Compound & Space group & System & Theory & Remark & Result \\
\hline
NaTa0.25Sb0.75O3/NaSbO3 on PrScO3(001) & - & - & an ML model of a dielectric-dependent hybrid + spin-orbit coupling & this method failed a lab check & VBM of NaTa$_{0.25}$Sb$_{0.75}$O$_3$ relative to NaSbO$_3$ 0.09 eV \\
In$_{0.75}$Ga$_{0.25}$As$_{0.8125}$Sb$_{0.1875}$/indium phosphide heterojunction, pseudomorphic on GaSb(110) & - & - & ML-HSE06 + spin-orbit coupling & this method failed a lab check & VBM of In$_{0.75}$Ga$_{0.25}$As$_{0.8125}$Sb$_{0.1875}$ relative to InP 0.45 eV \\
lead metastannate/PbHf$_x$Sn$_{1-x}$O$_3$ (x = 0.25) heterojunction, pseudomorphic on SrHfO$_3$(001) & - & - & an ML model of a dielectric-dependent hybrid + spin-orbit coupling & this method failed a lab check & VBM of PbSnO$_3$ relative to PbHf$_{0.25}$Sn$_{0.75}$O$_3$ -0.03 eV \\
body-centered cubic niobium & - & dilute limit of In doping & ML-r2SCAN & - & solution energy relative to the elemental solute -0.33 eV \\
P63/mmc Mg(10-10) on I-4 ZnAl2Se4(001) & - & - & ML-r²SCAN+rVV10 with HSE06 band edges & this method failed a lab check & n-type Schottky barrier 1.10 eV \\
spiroffite-type Co$_2$Te$_3$O$_8$ & - & - & ML-HSE06 & - & high-frequency dielectric constant 4.05 \\
Ti$_2$Ge$_3$W$_4$S$_{18}$ & P6$_3$/mmc & (10$\bar{1}$0) slab & ML-r²SCAN+rVV10 & - & specific surface energy 0.94 J/m² \\
Sr$_4$Hf$_2$ZrV$_2$O$_{14}$ & P$\bar{1}$ & - & ML-r²SCANh & - & high-frequency dielectric constant 4.74 \\
PdGe on Ge(111) & - & - & ML-r2SCAN & - & interface energy 0.81 J/m² \\
Pd$_3$Cu$_{13}$ & P4/mmm & - & ML-r2SCAN & - & E$_f$ -0.06 eV atom⁻¹ \\
K$_3$Y$_{16}$Ga$_4$Te$_{11}$ & I$\bar{4}$m2 & (001) slab & ML-r2SCAN & - & work function Φ 1.71 eV \\
RbLaHgO$_3$ & Cmcm & - & ML-r²SCAN+rVV10 & - & CBM effective mass 0.66 mₑ \\
C6H8Cl2N4S2 & I-4 & - & ML-r²SCAN+rVV10 & - & m$_h$ 7.8 mₑ \\
La$_8$TbYN$_{10}$ & Pc & - & ML-r2SCAN & 4f levels left out & estimated E$_{gap}$ 0.49 eV \\
64SnO$_2$–27GeO$_2$–9ZnO glass (mol%) & - & - & ML-r²SCAN+rVV10 & a learned potential made the glass & dens. 5.93 g/cm3 \\
CaPd$_5$As$_2$ & Immm & (010) slab & ML-r2SCAN & - & specific surface energy 1.00 J/m² \\